According to ML-r²SCAN with HSE06 band edges, N on O's site in SrMoO4 in P4/nbm (in the growth that favours it most) (remark: further charges may be stable) has an E$_{form}$ (E$_F$ at midgap) of 2.56 eV. According to ML-r²SCAN with HSE06 band edges, substitutional Cl on the O site in Ba$_2$Bi$_2$O$_5$ in P2$_1$/c, No. 14 (under the most favorable growth conditions for the defect) (remark: further charges may be stable) has an E$_{form}$ (E$_F$ at midgap) of 1.32 eV. According to ML-r²SCAN+rVV10 with HSE06 band edges, substitutional Ga on the B site in boron thiophosphate in I222, No. 23 (under the most favorable growth conditions for the defect) (remark: further charges may be stable) has an E$_{form}$ (E$_F$ at midgap) of 0.30 eV. According to an ML model of the study of a defect (r²SCAN+rVV10, against HSE06's band edges, with one trapped carrier's self-interaction removed), substitutional Si on the Ra site in radium azide in P2$_1$/c, No. 14 (remark: further charges may be stable) has a defect formation energy E$_f$ (E$_F$ at midgap, most favorable chemical potentials) of 3.70 eV. According to ML-r²SCAN with HSE06 band edges, As on P's site in Zn2Si2AsP3 in C2 (in the growth that favours it most) (remark: further charges may be stable) has an E$_{form}$ (E$_F$ at midgap) of -0.01 eV. At the ML model of the study of a defect (r²SCAN, against HSE06's band edges) level, an interstitial Cu atom in cadmium diphosphide in P4$_3$2$_1$2, No. 96 (remark: further charges may be stable) shows a defect formation energy E$_f$ (E$_F$ at midgap, most favorable chemical potentials) of 1.32 eV. According to an ML model of the study of a defect (r²SCAN, against HSE06's band edges), an interstitial Au atom in GaAl$_2$BO$_6$ in Pnma, No. 62 (remark: further charges may be stable) has a defect formation energy E$_f$ (E$_F$ at midgap, most favorable chemical potentials) of 8.37 eV. At the ML model of the study of a defect (r²SCAN, against HSE06's band edges) level, substitutional Fe on the Ta site in lanthanum orthotantalate in P2$_1$/c, No. 14 (remark: further charges may be stable) shows a defect formation energy E$_f$ (E$_F$ at midgap, most favorable chemical potentials) of 0.76 eV. At the ML-r²SCAN with HSE06 band edges level, a U interstitial in uranyl oxide in P2$_1$/c, No. 14 (under the most favorable growth conditions for the defect) (remark: further charges may be stable) shows an E$_{form}$ (E$_F$ at midgap) of 1.62 eV. At the ML-r²SCAN with HSE06 band edges level, substitutional Hg on the Y site in Y$_3$Cu$_3$Se$_4$S$_2$ in P$\bar{4}$m2, No. 115 (under the most favorable growth conditions for the defect) (remark: further charges may be stable) shows an E$_{form}$ (E$_F$ at midgap) of 0.48 eV. At the ML-r²SCAN with HSE06 band edges level, substitutional Cl on the O site in zirconium oxide sulfide in P2$_1$3, No. 198 (under the most favorable growth conditions for the defect) (remark: further charges may be stable) shows an E$_{form}$ (E$_F$ at midgap) of 1.34 eV. According to an ML model of the study of a defect (r²SCAN, against HSE06's band edges), an interstitial H atom in BeCdGe$_2$As$_4$ in I$\bar{4}$, No. 82 (remark: further charges may be stable) has a defect formation energy E$_f$ (E$_F$ at midgap, most favorable chemical potentials) of 1.79 eV. At the ML-r²SCAN with HSE06 band edges level, an interstitial Al atom in Bi$_2$O$_2$(SO$_4$) in C2/c, No. 15 (under the most favorable growth conditions for the defect) (remark: further charges may be stable) shows an E$_{form}$ (E$_F$ at midgap) of 3.26 eV. According to ML-r²SCAN with HSE06 band edges, an interstitial H atom in CaBi$_2$O$_4$ in C2/c, No. 15 (under the most favorable growth conditions for the defect) (remark: further charges may be stable) has an E$_{form}$ (E$_F$ at midgap) of 0.08 eV. At the ML-r²SCAN+rVV10 with HSE06 band edges level, substitutional Sr on the Ag site in Ag$_3$NbSe$_2$S$_2$ in Cmm2, No. 35 (under the most favorable growth conditions for the defect) (remark: further charges may be stable) shows an E$_{form}$ (E$_F$ at midgap) of 2.27 eV. At the ML-r²SCAN with HSE06 band edges level, Fe on Y's site in Y2FeSbO7 in Imma (in the growth that favours it most) (remark: further charges may be stable) shows an E$_{form}$ (E$_F$ at midgap) of 1.03 eV.